monoclinic Ba$_2$Cu$_6$SiSe$_4$S$_3$ (2 1 0) surface in P2/m, No. 10, from the bulk band edges by ML-r2SCAN -> ionization potential (IP) 4.47 eV
trigonal InSiTe$_3$ in P$\bar{3}$1m, No. 162, I$_{Te}$ center by ML-DD-RSH-CAM (remark: further charges may be stable) -> charge-state transition level (1+/0) referenced to the VBM 1.05 eV
trigonal CdNbSbO$_6$ in P$\bar{3}$1c, No. 163 by ML-r2SCAN -> ε$_∞$ 4.44
K9NdSn2P4O18 in P1 by ML-r2SCAN -> valence-band hole effective mass 6.4 m₀
Sc3In on Ge(110) by ML-r²SCAN with HSE06 band edges (remark: this method failed a lab check) -> Schottky barrier height for electrons 0.47 eV
amorphous silicon lanthanum aluminum oxynitride (Si$_{0.57}$La$_{0.27}$Al$_{0.16}$O$_{1.276}$N$_{0.339}$) by ML-HSE06 (remark: a learned potential made the glass) -> predicted band gap including tail states 4.55 eV
triclinic Na$_4$PoO$_5$ in P$\bar{1}$, No. 2 by ML-r2SCAN -> effective mass of electrons 0.57 m₀
amorphous SiO$_2$/HfO$_2$ gate stack with 3.6×10¹⁴ cations/cm² in its 50% Tc–50% Y oxide dipole layer by ML-r2SCAN (remark: a learned potential made the glass; this method failed a lab check; the HfO2 is largely crystalline) -> gate threshold voltage shift -0.296 V
RhSb/InAlAs$_2$(001) interface by ML-r2SCAN -> interfacial energy 0.82 J m-2
orthorhombic Sc$_2$MoS$_3$O$_3$ in Pnnm, No. 58, temperature: 300 by ML-r2SCAN -> isotope-pure κ$_{ph}$ at room temperature, averaged over directions (BTE, r2SCAN) 6.9 W/m·K
triclinic Ag$_{13}$Zn$_2$ intermetallic in P$\bar{1}$, No. 2, (1 1 $\bar{1}$) surface by ML-r2SCAN -> surface formation energy 0.95 J m-2
amorphous Al$_{0.49}$Si$_{0.45}$Ti$_{0.06}$O$_{1.75}$ by an ML model of a learned potential -> mass per unit volume 2.52 g/cm^3
junction between KNbO$_3$ and Y$_{0.5}$La$_{0.5}$LuO$_3$ (substrate: SrZr$_{0.5}$Ti$_{0.5}$O$_3$(001)) by an ML model of a dielectric-dependent hybrid with spin–orbit coupling (remark: this method failed a lab check) -> VBO (KNbO$_3$ − La$_{0.5}$Y$_{0.5}$LuO$_3$) -0.27 eV
rhombohedral Mg$_4$Te$_3$S (10$\bar{1}$7) surface in R3m, No. 160 by an ML model of the study of adsorption in HSE06+D4 (starting from r²SCAN+rVV10's structures) -> HSE06-D4 E$_{ad}$ of O 0.70 eV
β-Al0.25Ga1.75O3/β-Al1.25In0.25Ga0.5O3 on β-In0.25Ga1.75O3(001) by an ML model of a dielectric-dependent hybrid with spin–orbit coupling (remark: this method failed a lab check) -> CBO (β-Al$_{1.25}$In$_{0.25}$Ga$_{0.5}$O$_3$ − β-Al$_{0.25}$Ga$_{1.75}$O$_3$) 0.48 eV
Nb$_3$Au(110)/Ca$_2$Ge(001) interface by ML-r²SCAN+rVV10 with HSE06 band edges (remark: this method failed a lab check) -> Schottky barrier height for electrons 0.55 eV